Learned estimates of DFT results for possibly hypothetical materials:

hexagonal Zn in P63/mmc, isolated Sc solute atom by ML-r2SCAN -> enthalpy of dissolution of the solute from its elemental form -0.84 eV
cubic Ir in Fm-3m, isolated Sb solute atom by ML-r2SCAN -> enthalpy of dissolution of the solute from its elemental form 1.31 eV
bcc Ni, isolated Cr solute atom by ML-r2SCAN -> enthalpy of dissolution of the solute from its elemental form 0.01 eV
Cu in Fm-3m, dilute Te solute by ML-r2SCAN -> enthalpy of dissolution of the solute from its elemental form 1.29 eV
Pt in P63/mmc, dilute S solute by ML-r2SCAN -> enthalpy of dissolution of the solute from its elemental form 1.49 eV
cubic Mn in P4132, isolated In solute atom by ML-r2SCAN -> enthalpy of dissolution of the solute from its elemental form 0.06 eV
hexagonal Ti in P63/mmc, isolated V solute atom by ML-r2SCAN -> enthalpy of dissolution of the solute from its elemental form 0.46 eV
cubic Au in Fm-3m, isolated Mn solute atom by ML-r2SCAN -> enthalpy of dissolution of the solute from its elemental form -0.88 eV
V in Im-3m, dilute Ti solute by ML-r2SCAN -> enthalpy of dissolution of the solute from its elemental form 0.38 eV
Mo in Im-3m, dilute Ni solute by ML-r2SCAN -> enthalpy of dissolution of the solute from its elemental form 0.87 eV
cubic Cr in Im-3m, isolated Nb solute atom by ML-r2SCAN -> enthalpy of dissolution of the solute from its elemental form 0.77 eV
cubic Pd in Fm-3m, isolated W solute atom by ML-r2SCAN -> enthalpy of dissolution of the solute from its elemental form -0.84 eV
hexagonal Ru in P63/mmc, isolated Cu solute atom by ML-r2SCAN -> enthalpy of dissolution of the solute from its elemental form 0.90 eV